At the ML-r²SCAN+rVV10 level, C₈H₈Ag₂N₆O₁₁Sn in P1̄, triclinic shows an estimated electronic band gap of 2.21 eV.

At the ML-DFT (r2SCAN) level, amorphous As91Sc9 oxide (remark: a learned potential made the glass) shows an estimated energy gap including band tails of 3.30 eV.

At the ML-r²SCAN+rVV10 with HSE06 band edges level, the CuPd(110)–thortveitite-structured Y₂Si₂O₇(110) interface shows a barrier height Φ_Bn of 2.90 eV.

According to ML-DFT-PBEsol, Mn₂Pd₈Sb(001) surface in C2/m, monoclinic has a vacuum work function of 4.73 eV.

At the ML-r²SCAN+rVV10 level, the Tl(0001)/SnS monolayer contact shows an ideal work of separation (unrelaxed) of 0.49 J m⁻².

According to ML-DFT (r2SCAN), amorphous SiO2/HfO2 with an oxide layer of 50% Hg and 50% Sc (remark: a learned potential made the glass; this method failed a lab check; the HfO2 is largely crystalline) has a threshold voltage shift of -0.597 V.

According to ML-DFT (r2SCAN), Au₄Bi₄La₅Pd₂(11̄0) surface in P1̄, triclinic has an OOH adsorption energy (r2SCAN) of 1.91 eV.

According to ML-DFT (r2SCAN), As₂MnNiSr in I4̄m2, tetragonal has a B_0 of 60 GPa.

According to ML-DFT (r2SCAN), MnNa₂S₄Si in I4̄, tetragonal has a m_h* of 7.0 m₀.

According to ML-hybrid DFT (HSE06), AlIn₂N₃ in I4̄m2, tetragonal has an estimated electronic band gap of 1.61 eV.

At the ML-r²SCAN+rVV10 level, the (011) surface of Th2Te3S in P21/m shows a surface energy per unit area of 0.59 J m⁻².

According to ML-r²SCAN+rVV10 with HSE06 band edges, monolayer BiOI on HfTe2 (remark: this method failed a lab check) has a barrier height Φ_Bn of 0.05 eV.

According to ML-DFT (r2SCAN), the (001) surface of TiAgSnS2O10 in P21/c (from the bulk band edges) has a VBM depth below vacuum of 6.12 eV.

According to ML-hybrid DFT (HSE06), Mg₇Mn₂O₁₁ in P2₁, monoclinic has an estimated electronic band gap of 3.93 eV.

At the ML-r²SCAN+rVV10 with HSE06 band edges level, TiPtSn(110)/B₆O(101̄1) shows a valence band discontinuity ΔE_v (positive if higher in the film) of 0.96 eV.

At the ML-DFT (r2SCAN) level, O₅TiTlY in I4̄, tetragonal shows a B_0 of 139 GPa.

At the ML-hybrid DFT (HSE06) level, AsSeSi in Pnna, orthorhombic shows a high-frequency dielectric constant ε_∞ of 7.39.

At the ML-r²SCAN with hybrid band edges level, amorphous Zn₂P₂O₇ deposited on 4H-SiC (remark: a learned potential made the glass; this method failed a lab check) shows a conduction band discontinuity ΔE_c (positive if higher in the insulator) of 1.94 eV.

According to ML-r²SCAN+rVV10, Mn₂RhV in F4̄3m, cubic has an estimated electronic band gap of 0.00 eV.

According to ML-DFT (r2SCAN), the (100) surface of MgAuGa5 in P4/mmm has a vacuum work function of 4.17 eV.

According to ML-r²SCAN+rVV10, the Al₃Sc(111)–fluorite-structured PbF₂(111) interface (remark: this method failed a lab check) has a work of separation (WoS) of 0.90 J m⁻².

At the ML-DFT (r2SCAN) level, the (11-21) surface of LaGe2 in P6222 shows a vacuum work function of 3.57 eV.

According to ML-r²SCAN+rVV10, amorphous Sn78In18Zn4 oxide (remark: a learned potential made the glass) has a density of 6.62 g/cm3.

According to ML-HSE06+SOC, the ZnTe/Hg₀.₁₂₅Zn₀.₈₇₅S₀.₃₇₅Te₀.₆₂₅ heterojunction on AlAs(001) (remark: this method failed a lab check) has a conduction band discontinuity ΔE_c (positive if higher in the second layer) of -0.53 eV.